Learned estimates of DFT results (not first-principles results)

Sn$_{3}$S$_{2}$I$_{2}$ [Pm] was studied in ML-HSE06, where its clamped-ion dielectric permittivity ε(∞) equals 9.2. Within ML-r2SCAN, lithium telluride [Pnma] is found to have a r2SCAN electronic dielectric constant of 5.25.